Estimates, from a fitted model

# ML-estimated static dielectric constant; ML-estimated thermal conductivity λ [W/(m K)]
LiOC 5.5, 4.17
ordered CsKTe0.5S2.5 7.4, 0.63
CeTaTeO6 26, 1.97
Mg0.93Mn0.07O 11, 13.0
RbBeAsO4 6.1, 3.39
RbGaP4O12 5.4, 2.03
TlNbO3 90, 2.28
Tb4N2S3 16, 3.13
Ti0.25Zr0.25Hf0.2125Ni0.0375Sn0.25O2 31, 2.91
K0.2NaCu0.8Se2 [I-42d, tetragonal] 13, 0.82
AgGa3Br9I 5.5, 0.54
NdGdO3 25, 2.09
BaCa3ZrGe6O18 11, 2.02
BaHf2O5 19, 3.32
Ba3Zr2Si6SeO22 9, 2.00
Gd2Mn2O7 18, 4.23
BaMo2O8Rb2 8, 1.37
MgS8Ta2Ti 49, 1.83
Cu0.29Ba0.71MnO3 16, 2.07
Ba2TbNbCe0.0162Y0.0018O6.04 41, 2.48
Gd5S24 10, 1.92
CaNd4Fe2O10 28, 2.85
Ti0.68Hf0.32PbO3 260, 1.64
TiPb3W2O11 66, 0.96
Y2Ti2SiO9 [C2/m, monoclinic] 22, 2.48
K5Fe2SiP5 12, 1.91
Rh0.67Se0.8O1.2 12, 6.4
As2Ge0.05Sn0.95 35, 6.7